Neural-network predictions for possibly hypothetical materials (not simulated directly).

Q: What does ML-DFT (r2SCAN) give for La2PaFeSbH6 (P21/c)?
A: The cohesive energy is 3.83 eV/atom.